Estimated by a model fitted to DFT

Crystal & Functional & Remark & Separation work [J m-2] \\
\hline
Er(10-10)/TiAlN2(001) [rock salt (100)] & ML-r2SCAN+rVV10 & - & 2.66 \\
TiIr3(111)/PbI2(0001) [4H polytype] & ML-r2SCAN+rVV10 & this method failed a lab check: work of separation & 0.69 \\
Ag3Sn(100)/Au(100) & ML-r2SCAN+rVV10 & - & 2.24 \\
CoPt(101)/Rb2S5(001) & ML-r2SCAN+rVV10 & this method failed a lab check: work of separation & 1.68 \\
P42/mnm Ti2N(110) on Pm-3m CsBr(110) & ML-r2SCAN+rVV10 & this method failed a lab check: work of separation & 0.66 \\
tetragonal MoO2(001)/Li2CeP2(0001) & ML-r2SCAN+rVV10 & this method failed a lab check: work of separation & 1.05 \\
Ni3Si(100)/BaH2(001) & ML-r2SCAN+rVV10 & this method failed a lab check: work of separation & 2 \\
Mo3Ge(110)/Ti(0001) & ML-r2SCAN+rVV10 & - & 5.19 \\
W2B(001)/SrHg(110) & ML-r2SCAN+rVV10 & - & 2.34 \\
ZnF2(100)/MgF2(100) & ML-r2SCAN+rVV10 & - & 1.81 \\
LaCu2(10-11)/CaZn2As2(0001) & ML-r2SCAN+rVV10 & this method failed a lab check: work of separation & 1.71 \\
Fm-3m NiSi2(111) on Ibam SiSe2(110) & ML-r2SCAN+rVV10 & this method failed a lab check: work of separation & 0.26 \\